Surrogate-model predictions

crystal & method & remark & work of separation W$_{sep}$ [J m⁻²] \\
\hline
AgMg (110)/CoSi (001) & ML-predicted r2SCAN+rVV10 & this method has passed no lab check, and failed one on pairs that react & 2.41 \\
MgPd (110)/Ac (111) & ML-predicted r2SCAN+rVV10 & - & 2 \\
Pbam PbZrO3(011) on I4/mmm Bi2O2Te(112) & ML-predicted r2SCAN+rVV10 & - & 0.69 \\
F-43m CdTe(110) on Fm-3m Rb2Se(110) & ML-predicted r2SCAN+rVV10 & - & 0.49 \\
Zr$_{2}$InN (0001)/PdF$_{4}$ (110) & ML-predicted r2SCAN+rVV10 & this method failed a lab check: work of separation & 8.78 \\
BaAg$_{5}$ (0001)/TeO$_{3}$ (0001) & ML-predicted r2SCAN+rVV10 & this method failed a lab check: work of separation & 3.46 \\
Fm-3m ZrN(100) on I41/a ZrGeO4(001) & ML-predicted r2SCAN+rVV10 & this method failed a lab check: work of separation & 2.01 \\
BaAg$_{5}$ (0001)/Ti$_{2}$AlC (0001) & ML-predicted r2SCAN+rVV10 & - & 3.09 \\
Zr (0001)/NaHF$_{2}$ (01$\bar{1}$2) & ML-predicted r2SCAN+rVV10 & this method failed a lab check: work of separation & 0.78 \\
CoSn$_{2}$ (110)/TiGe$_{2}$ (111) & ML-predicted r2SCAN+rVV10 & - & 1.82 \\
V$_{2}$AlC (0001)/CsCl (100) & ML-predicted r2SCAN+rVV10 & this method failed a lab check: work of separation & 0.93 \\
Pm-3m RuAl(100) on P21/c Co2Al9(101) & ML-predicted r2SCAN+rVV10 & - & 5.95 \\
Ca$_{2}$GeO$_{4}$ (100)/KErTe$_{2}$ (10$\bar{1}$1) & ML-predicted r2SCAN+rVV10 & - & 0.76 \\
WSi$_{2}$ (001)/V$_{2}$C (111) & ML-predicted r2SCAN+rVV10 & - & 4.12 \\
Pm-3m YPt3(110) on C2/m NbTe2(20-1) & ML-predicted r2SCAN+rVV10 & - & 1.88 \\
NaNO$_{3}$ (10$\bar{1}$1)/Sr$_{2}$Sn (100) & ML-predicted r2SCAN+rVV10 & - & 0.86 \\
ScSb (100)/orthorhombic BaTiO$_{3}$ (010) & ML-predicted r2SCAN+rVV10 & this method failed a lab check: work of separation & 1.23 \\
PtGe$_{2}$ (110)/MgSiAs$_{2}$ (001) & ML-predicted r2SCAN+rVV10 & this method failed a lab check: work of separation & 1.24 \\
hexagonal GaN (10$\bar{1}$0)/Al$_{4}$CO$_{4}$ (110) & ML-predicted r2SCAN+rVV10 & - & 1.49 \\
Cu$_{2}$MgSiSe$_{4}$ (010)/Ag$_{2}$BaGeS$_{4}$ (100) & ML-predicted r2SCAN+rVV10 & - & 0.47 \\
ZrS$_{2}$ (0001)/SiC (111)B [F$\bar{4}$3m] & ML-predicted r2SCAN+rVV10 & - & 0.84 \\
FeCo (110)/CaHI (001) & ML-predicted r2SCAN+rVV10 & this method failed a lab check: work of separation & 0.39 \\
ZrTe$_{2}$ (0001)/Ti$_{2}$Se (010) & ML-predicted r2SCAN+rVV10 & - & 1.22 \\
WC (11$\bar{2}$0)/Ta$_{3}$B$_{2}$ (110) & ML-predicted r2SCAN+rVV10 & - & 5.17 \\
Mo$_{2}$B (211)/Rb$_{2}$Se$_{3}$ (010) & ML-predicted r2SCAN+rVV10 & this method failed a lab check: work of separation & 1.65 \\
CsGeI$_{3}$ (11$\bar{2}$0)/RbErO$_{2}$ (0001) & ML-predicted r2SCAN+rVV10 & - & 0.23 \\
Ba$_{4}$As$_{2}$O (110)/BiF$_{3}$ (100) & ML-predicted r2SCAN+rVV10 & - & 1.27 \\
Pm-3m PrCd(100) on P63/mcm Zr5Si3(10-10) & ML-predicted r2SCAN+rVV10 & - & 2.6 \\
PaIr$_{3}$ (111)/Rb$_{2}$S (111) & ML-predicted r2SCAN+rVV10 & this method failed a lab check: work of separation & 1.43 \\
hexagonal NbN (10$\bar{1}$1)/GeS (100) & ML-predicted r2SCAN+rVV10 & this method failed a lab check: work of separation & 2.31 \\
BP (110)/Ca$_{3}$WO$_{6}$ (010) & ML-predicted r2SCAN+rVV10 & - & 1.64 \\
P4/mmm FePt(100) on Fm-3m Xe(100) & ML-predicted r2SCAN+rVV10 & this method failed a lab check: work of separation & 0.21 \\